crystal	space group	theory	mh* [m₀]
tetragonal Na2Mg3ScCu2F15	I4/mmm	ML-r2SCAN	17.0
triclinic SrTcSO6	P1	ML-r2SCAN	14.0
monoclinic CuGe2O5	P21/m	ML-r2SCAN+U	9.6
Ni2Co(PO4)2	P21/c	ML-r2SCAN+U	12.5
tetragonal TlAgOsCl6 (thallium silver osmium chloride)	I-4c2	ML-r2SCAN+rVV10	4.0
orthorhombic Mg2HfO4 (magnesium hafnium oxide)	Fddd	ML-r2SCAN	2.25
Ge4CSe7O20	P2/c	ML-r2SCAN+U	9.7
monoclinic Rb4YSb2Cl2F15	C2/m	ML-r2SCAN	21.1
NaCs4H5	C2/m	ML-r2SCAN	1.22
monoclinic AgMoF5 (silver molybdenum fluoride)	C2/m	ML-r2SCAN+U	4.0
trigonal (PH4)2TiF6	P-3m1	ML-r2SCAN+rVV10	4.3
triclinic C10H10BrO5P	P-1	ML-r2SCAN+rVV10	7.1
SrSnSe2	R-3m	ML-r2SCAN	0.42
monoclinic Ag2ScSbO5	C2	ML-r2SCAN+rVV10	2.33
monoclinic RbLiBeCl4 (rubidium lithium beryllium chloride)	C2/c	ML-r2SCAN+rVV10	3.6
monoclinic K2AgPaTe4 (potassium silver protactinium telluride)	P2	ML-r2SCAN+rVV10	1.07